Predictions of a model fitted to DFT for real and hypothetical materials

When the interface between crystalline MoTc and a-Al2O3, with 7 O/nm² at the interface is calculated with ML-r²SCAN (remark: a learned potential made the glass; this method failed a lab check), the effective work function is 5.08 eV.
When the interface between Sr3La and a-SiO2 is calculated with ML-r²SCAN (remark: a learned potential made the glass; this method failed a lab check), the effective work function is 2.91 eV.
We ran ML-r²SCAN on the interface between crystalline Ru3Ti and a-Al2O3 (remark: a learned potential made the glass; this method failed a lab check) and found that its effective work function is 4.49 eV.
When the interface between BiNi and a-Al2O3, with 2 O/nm² at the interface is calculated with ML-r²SCAN (remark: a learned potential made the glass; this method failed a lab check), the effective work function is 4.72 eV.
We ran ML-r²SCAN on the interface between crystalline W3Al and a-ZrO2 (remark: a learned potential made the glass; this method failed a lab check) and found that its effective work function is 3.93 eV.
We ran ML-r²SCAN on largely disordered VNi on amorphous HfO2 (remark: a learned potential made the glass; this method failed a lab check) and found that its effective work function is 4.02 eV.
We ran ML-r²SCAN on the interface between W3Re and a-HfSiO4 (remark: a learned potential made the glass; this method failed a lab check) and found that its effective work function is 4.26 eV.
When the interface between crystalline OsRu and a-HfSiO4, with 2 O/nm² at the interface is calculated with ML-r²SCAN (remark: a learned potential made the glass; this method failed a lab check), the effective work function is 5.16 eV.
When the interface between YFe and a-HfO2 is calculated with ML-r²SCAN (remark: a learned potential made the glass; this method failed a lab check), the effective work function is 3.28 eV.
When the interface between crystalline ZrAlN2 and a-HfO2, with 2 O/nm² at the interface is calculated with ML-r²SCAN (remark: a learned potential made the glass; this method failed a lab check), the effective work function is 3.47 eV.
We ran ML-r²SCAN on the interface between WZr and a-ZrO2 (remark: a learned potential made the glass; this method failed a lab check) and found that its effective work function is 3.73 eV.
When the interface between Mo3Ti and a-ZrO2 is calculated with ML-r²SCAN (remark: a learned potential made the glass; this method failed a lab check), the effective work function is 3.95 eV.
We ran ML-r²SCAN on the interface between Mg3Hf and a-HfSiO4 (remark: a learned potential made the glass; this method failed a lab check) and found that its effective work function is 3.66 eV.
We ran ML-r²SCAN on the interface between TiV and a-ZrO2 (remark: a learned potential made the glass; this method failed a lab check) and found that its effective work function is 3.79 eV.
When the interface between largely disordered V3Y and a-Al2O3, with 7 O/nm² at the interface is calculated with ML-r²SCAN (remark: a learned potential made the glass; this method failed a lab check), the effective work function is 3.16 eV.
When the interface between FeV and a-SiO2 is calculated with ML-r²SCAN (remark: a learned potential made the glass; this method failed a lab check), the effective work function is 4.00 eV.
When the interface between Pb3Ni and a-SiO2 is calculated with ML-r²SCAN (remark: a learned potential made the glass; this method failed a lab check), the effective work function is 3.95 eV.
When the interface between largely disordered AlY and a-SiO2 is calculated with ML-r²SCAN (remark: a learned potential made the glass; this method failed a lab check), the effective work function is 3.17 eV.
We ran ML-r²SCAN on the interface between crystalline CrNb and a-ZrO2 (remark: a learned potential made the glass; this method failed a lab check) and found that its effective work function is 3.66 eV.
When the interface between crystalline Nb3TaC4 and a-Al2O3, with 7 O/nm² at the interface is calculated with ML-r²SCAN (remark: a learned potential made the glass; this method failed a lab check), the effective work function is 4.57 eV.
We ran ML-r²SCAN on the interface between Nb3Hf and a-ZrO2 (remark: a learned potential made the glass; this method failed a lab check) and found that its effective work function is 3.84 eV.
When the interface between crystalline Nb3MoC4 and a-HfSiO4 is calculated with ML-r²SCAN (remark: a learned potential made the glass; this method failed a lab check), the effective work function is 4.48 eV.
We ran ML-r²SCAN on the interface between crystalline V3Cr and a-HfO2 (remark: a learned potential made the glass; this method failed a lab check) and found that its effective work function is 3.79 eV.
We ran ML-r²SCAN on the interface between Sr3Ni and a-Al2O3 (remark: a learned potential made the glass; this method failed a lab check) and found that its effective work function is 3.24 eV.
We ran ML-r²SCAN on NbTl on amorphous HfSiO4 with 7 O/nm² between them (remark: a learned potential made the glass; this method failed a lab check) and found that its effective work function is 4.81 eV.
When the interface between CoSc and a-HfO2 is calculated with ML-r²SCAN (remark: a learned potential made the glass; this method failed a lab check), the effective work function is 3.42 eV.
When the interface between crystalline Hf3W and a-SiO2 is calculated with ML-r²SCAN (remark: a learned potential made the glass; this method failed a lab check), the effective work function is 3.66 eV.
We ran ML-r²SCAN on the interface between W3La and a-Al2O3, with 4.5 O/nm² at the interface (remark: a learned potential made the glass; this method failed a lab check) and found that its effective work function is 3.32 eV.
We ran ML-r²SCAN on crystalline Ag3Au on amorphous Al2O3 with 4.5 O/nm² between them (remark: a learned potential made the glass; this method failed a lab check) and found that its effective work function is 6.22 eV.
We ran ML-r²SCAN on W3Tc on amorphous HfO2 (remark: a learned potential made the glass; this method failed a lab check) and found that its effective work function is 3.91 eV.
When the interface between Rh3Ag and a-ZrO2 is calculated with ML-r²SCAN (remark: a learned potential made the glass; this method failed a lab check), the effective work function is 4.44 eV.
When the interface between PtRu and a-HfSiO4, with 4.5 O/nm² at the interface is calculated with ML-r²SCAN (remark: a learned potential made the glass; this method failed a lab check), the effective work function is 5.86 eV.